Estimates for ideal, clean interfaces

Task: estimate the ML-r²SCAN+rVV10 result for Ir(001)/MgO(110) (remark: this method failed a lab check: a work of adhesion's change between two substrates).
Answer: reversible work per unit area to separate the interface into two free surfaces 2.12 J/m2

Q: What does ML-r²SCAN+rVV10 give for Ta(110)/Sr-terminated SrSnO3(010) (remark: this method failed a lab check: a work of adhesion's change between two substrates)?
A: The reversible work per unit area to separate the interface into two free surfaces is 1.61 J/m2.

Task: estimate the ML-r²SCAN+rVV10 result for PdHg(110) (P4/mmm) on PtCoO2(0001) (R-3m).
Answer: work per unit area to separate the interface into two free surfaces 3.8 J/m2

Q: What does ML-r²SCAN+rVV10 give for Re(0001) (P6_3/mmc) on NiSi2(111) (Fm-3m)?
A: The work per unit area to separate the interface into two free surfaces is 3.98 J/m2.